Rough figures, taken from calculations and perturbed at random.

System: monolayer Mo<sub>0.25</sub>W<sub>0.75</sub>Se<sub>2</sub> stacked on monolayer zirconium diselenide (remark: this method failed a lab check: barrier for holes); functional: approximate r2SCAN+rVV10 with HSE06 band edges; barrier height for holes going from ZrSe<sub>2</sub> to Mo<sub>0.25</sub>W<sub>0.75</sub>Se<sub>2</sub>: about -0.62 eV.
Next is LaOBr on PtSTe (remark: this method failed a lab check: barrier for holes), where approximate r2SCAN+rVV10 with HSE06 band edges puts the barrier height for holes going from PtSTe to LaOBr at about 3.2 eV.
This section concerns monolayer tungsten diselenide stacked on monolayer gallium selenide (remark: this method failed a lab check: barrier for holes), whose barrier height for holes going from GaSe to WSe<sub>2</sub> in approximate r2SCAN+rVV10 with HSE06 band edges is -1.39 eV.
The approximate r2SCAN+rVV10 with HSE06 band edges data give the barrier height for holes going from MoTe<sub>2</sub> to ZrSe<sub>2</sub> for ZrSe2 on MoTe2 (remark: this method failed a lab check: barrier for holes) as about 1.0 eV.
As for monolayer PtTeS stacked on monolayer MoSTe (remark: unreliable, as it has next to no gap; this method failed a lab check: barrier for holes), the barrier height for holes going from MoSTe to PtTeS with approximate r2SCAN+rVV10 with HSE06 band edges comes out at 0.61 eV.
The approximate r2SCAN+rVV10 with HSE06 band edges data give the barrier height for holes going from MoTe<sub>2</sub> to ZrSe<sub>2</sub> for monolayer zirconium diselenide stacked on monolayer molybdenum ditelluride (remark: this method failed a lab check: barrier for holes) as 0.6 eV.
The predicted barrier height for holes going from antimonene to GaS for monolayer gallium(II) sulfide stacked on monolayer antimonene (remark: this method failed a lab check: barrier for holes), using approximate r2SCAN+rVV10 with HSE06 band edges, is about 1.58 eV.
With approximate r2SCAN+rVV10 with HSE06 band edges, the barrier height for holes going from HfSSe to PdS<sub>2</sub> for monolayer palladium disulfide stacked on monolayer HfSSe (remark: this method failed a lab check: barrier for holes) is 0.10 eV.
The approximate r2SCAN+rVV10 with HSE06 band edges functional places the barrier height for holes going from PdS<sub>2</sub> to WSTe for monolayer WSTe stacked on monolayer palladium disulfide (remark: this method failed a lab check: barrier for holes) at -1.73 eV.
Entry for monolayer tellurium dioxide stacked on monolayer bismuth selenide (remark: this method failed a lab check: barrier for holes): approximate r2SCAN+rVV10 with HSE06 band edges barrier height for holes going from Bi<sub>2</sub>Se<sub>3</sub> to TeO<sub>2</sub> = about 0.8 eV.
Going by approximate r2SCAN+rVV10 with HSE06 band edges, the barrier height for holes going from ZrNCl to SnS for monolayer tin monosulfide stacked on monolayer zirconium nitride chloride (remark: unreliable, as it has next to no gap; this method failed a lab check: barrier for holes) should be about -2.46 eV.
In the approximate r2SCAN+rVV10 with HSE06 band edges description of monolayer zirconium nitride iodide stacked on monolayer BiBrTe (remark: this method failed a lab check: barrier for holes), the barrier height for holes going from BiBrTe to ZrNI is about -0.3 eV.
Approximate r2SCAN+rVV10 with HSE06 band edges predicts the barrier height for holes going from LaOCl to LaOBr for LaOBr on LaOCl (remark: this method failed a lab check: barrier for holes) to be -0.25 eV.
Using approximate r2SCAN+rVV10 with HSE06 band edges, we find that the barrier height for holes going from PtTeS to SnSe<sub>2</sub> for SnSe2 on PtTeS (remark: this method failed a lab check: barrier for holes) is 0.4 eV.
